Surrogate-model predictions

4H-SiC, Al on Si's site next to interstitial F; ML-HSE06; binding energy of the pair in charge state 0: 1.04 eV
Al2O3 [C2/m], vacancy-mediated Br diffusion, θ-phase, on O's site, paired with a vacancy of O, charge +3; ML-estimated HSE06; energy barrier for diffusion (excluding formation): 2.5 eV